# Surrogate-model predictions for known or invented materials (not simulated directly)

We ran ML-r²SCAN+rVV10 on a-Ti₀.₆₇Sc₀.₃₃O₁.₈₃₅ (remark: a learned potential made the glass) and found that its formation energy is -3.5 eV atom⁻¹.

When amorphous Si73Sn21As6 oxide is calculated with ML-r²SCAN+rVV10 (remark: a learned potential made the glass), the formation energy is -2.6 eV atom⁻¹.

When amorphous Ni61Mg20Hf19 oxide is calculated with ML-r²SCAN+rVV10 (remark: a learned potential made the glass), the formation energy is -2.4 eV atom⁻¹.

We ran ML-DFT-r2SCAN on amorphous B₁₃Co₆Fe₇₃P₈ alloy (remark: a learned potential made the glass) and found that its formation energy is 0.0 eV atom⁻¹.

When a-Ge₄₀S₃₇Sb₇Te₁₆ is calculated with ML-r²SCAN+rVV10 (remark: a learned potential made the glass), the formation energy is -0.1 eV atom⁻¹.

We ran ML-DFT-r2SCAN on amorphous Mo70P15Al11W4 (remark: a learned potential made the glass) and found that its formation energy is 0.0 eV atom⁻¹.

We ran ML-r²SCAN+rVV10 on amorphous As56Sb30Ge14 oxide (remark: a learned potential made the glass) and found that its formation energy is -1.5 eV atom⁻¹.

When a-Zr₀.₅₅Hf₀.₃₁Al₀.₀₈Ta₀.₀₆O₁.₉₉ is calculated with ML-r²SCAN+rVV10 (remark: a learned potential made the glass), the formation energy is -3.6 eV atom⁻¹.

We ran ML-r²SCAN+rVV10 on a-Zr₀.₆₄P₀.₂₆Al₀.₁O₂.₀₈ (remark: a learned potential made the glass) and found that its formation energy is -3.3 eV atom⁻¹.

We ran ML-r²SCAN+rVV10 on a-Ti₀.₆₈Nb₀.₂₄Si₀.₀₈O₂.₁₂ (remark: a learned potential made the glass) and found that its formation energy is -3.1 eV atom⁻¹.

We ran ML-r²SCAN+rVV10 on a-Ta₀.₅₁Nb₀.₄W₀.₀₉O₂.₅₄₅ (remark: a learned potential made the glass) and found that its formation energy is -2.9 eV atom⁻¹.

We ran ML-r²SCAN+rVV10 on amorphous Ti49Si24B19Co8 oxide (remark: a learned potential made the glass) and found that its formation energy is -3.0 eV atom⁻¹.

When amorphous B₃₁Co₆₄Si₅ alloy is calculated with ML-DFT-r2SCAN (remark: a learned potential made the glass), the formation energy is 0.0 eV atom⁻¹.

We ran ML-r²SCAN+rVV10 on amorphous Si96Al4 oxynitride with 32% N (remark: a learned potential made the glass) and found that its formation energy is -2.3 eV atom⁻¹.

We ran ML-r²SCAN+rVV10 on a-Si₀.₈₁La₀.₁₄Ca₀.₀₅O₁.₈₈ (remark: a learned potential made the glass) and found that its formation energy is -3.1 eV atom⁻¹.

When amorphous Si82Al18 oxynitride with 72% N is calculated with ML-r²SCAN+rVV10 (remark: a learned potential made the glass), the formation energy is -1.6 eV atom⁻¹.